Provenance: each value below was estimated by a machine-learned model emulating the named method, and none was calculated or measured. Some random noise has been added.

Entry for an interstitial O atom at the interface of VPt on SiGe(110) (remark: an idealized interface): estimated r2SCAN segregation energy (best interface site versus semiconductor bulk, negative values favour pile-up) = about -0.52 eV.
In this work, the segregation energy (energy change on moving the dopant from inside the semiconductor to its most stable interface site) for an interstitial Ta atom at the interface between RhSi and Si(110) (remark: an idealized interface) at the estimated r2SCAN level is -2.76 eV.
Here the pair binding energy for Si2N2O in which a vacancy left by a missing N atom has captured interstitial Mn (remark: all defects neutral) is given by estimated HSE06 as about 5.11 eV.
With estimated HSE06, the stepwise interstitial binding energy for one Cu atom in an interstitial position attached to the vacancy-centred Be4V cluster in Si (remark: all defects neutral) is about 2.4 eV.
Here the total complex binding energy (summed formation energies of the neutral constituents minus that of the neutral cluster) for the Ga3V cluster in Si (Fd-3m) is given by estimated HSE06 as 4.39 eV.
Based on estimated r2SCAN+rVV10, the work of separation (relaxed, with the impurity staying on whichever surface gives the lower energy) for a film of W(110) on α-cristobalite-type SiO2(111) with 1.0e15 atoms/cm² of C at the interface (remark: this method failed a lab check: a work of adhesion's change between two substrates) is estimated at 1.18 J/m2.
The estimated r2SCAN interface segregation energy (referenced to the dopant inside the semiconductor, negative if the best interface site attracts it) for interstitial Ni located at the Ge(111)/CoSi2 (fluorite type) boundary (remark: an idealized interface) is about -1.6 eV.
In estimated HSE06, the incremental interstitial binding energy associated with Ge (Fd-3m) containing Na at an interstitial site attached to the dopant-decorated vacancy Be3V (remark: all defects neutral) is 2.71 eV.
Note on Au(001) on NaCl(110) (rock salt structure) with an amount of O equivalent to 0.62 ML between them (remark: this method failed a lab check: a work of adhesion's change between two substrates): relaxed work of separation (cost per unit area of detaching the film, with the impurity on the more favourable face) with estimated r2SCAN+rVV10 is 0.31 J/m2.
As for the nearest-neighbour pair of interstitial Nb and O at a site normally held by N in wurtzite GaN, the pair dissociation energy (energy needed to split the neutral pair into isolated neutral defects) with estimated HSE06 comes out at 0.4 eV.
If estimated r2SCAN+rVV10 is used for Rh(111) deposited over 11.5 atoms/nm² of H on LaAlO3(10-14) (rhombohedral perovskite structure) (remark: this method failed a lab check: a work of adhesion's change between two substrates), the resulting relaxed work of separation (impurity left on the energetically preferred surface) is about 0.88 J/m2.
Here the work of separation for the Cu(111)/Ti-ended Ti2SC(0001) (211 MAX structure) interface with 0.25 ML of S (remark: this method has passed no lab check, and failed one on pairs that react) is given by estimated r2SCAN+rVV10 as 1.3 J/m².
If estimated r2SCAN+rVV10 is used for In(101)/TaSi2(11-21) (C40 structure) with H at 6.9 atoms per nm² between film and substrate (remark: this method has passed no lab check, and failed one on pairs that react), the resulting separation energy per unit area (after relaxation, impurity kept on the side that minimizes the energy) is 1.3 J/m².
The estimated r2SCAN result for the segregation energy (dopant energy at the best interface site minus that inside the semiconductor) of a single Sn atom replacing Si placed at the ZrAg-on-Si(001) interface (remark: an idealized interface) is -0.43 eV.
In estimated HSE06, the defect binding energy (pair and separate parts all uncharged, positive means bound) associated with Cu at an interstitial site and the vanadium-on-Si substitution in adjacent positions in the SiGe lattice is 1.0 eV.
The estimated r2SCAN prediction for the interfacial dopant segregation energy of P occupying one Si site in the interfacial region of TiGe2 (C54)/Si(111) (remark: an idealized interface) is -1.1 eV.
